C₁₅H₁₆N₂O in Cc, (010) face, from the bulk band edges; ML-hybrid DFT (HSE06); ionization potential: 5.71 eV
Y2CuAgSb2 in P1; ML-DFT (r2SCAN); formation energy: -0.81 eV per atom
B₂O₃ in Amm2; ML-HSE06, on the structure from r2SCAN; optical dielectric constant ε∞ calculated with HSE06: 2.68
R-3m RbNdO2(10-14) on P2/c ZnWO4(110); ML-r2SCAN+rVV10 with HSE06 band edges (remark: 4f levels left out); valence band offset ΔEv (positive if lower in the substrate): 2.05 eV